Estimates for ideal, clean interfaces

1. P4/mmm TiAlN2(001) [rock salt (100)] on R-3m Ti8C5(01-12): estimated r2SCAN+rVV10 work of separation 4.9 J/m²
2. Ti2N (111) covered by ZrSiS (001): estimated r2SCAN+rVV10 work of separation 2.27 J/m²
3. Pd (100) covered by YB4 (001): estimated r2SCAN+rVV10 work of separation 3.97 J/m²
4. Os (10-10) covered by HfGe2 (021): estimated r2SCAN+rVV10 work of separation 3.9 J/m²
5. Im-3m Na(110) on I4/mcm TiSb2(110): estimated r2SCAN+rVV10 work of separation 1.09 J/m²
6. Cu (110) covered by Ta2N (0001): estimated r2SCAN+rVV10 work of separation 4.29 J/m²
7. Pd7Se4 (110) covered by Pt6Si5 (001): estimated r2SCAN+rVV10 work of separation 2.62 J/m²
8. AgMg (110)/SnO (001) (litharge type) interface: estimated r2SCAN+rVV10 (remark: this method failed a lab check: a work of adhesion's change between two substrates) work of separation 0.49 J/m²